Task: estimate the ML-HSEsol result for Sm4Ge3S12 [R3c, #161] (remark: 4f levels left out).
Answer: estimated band-gap energy 2.97 eV

Q: What does ML-HSE06 give for Cs2CuV3F12 [I-4m2, #119]?
A: The estimated band-gap energy is 1.34 eV.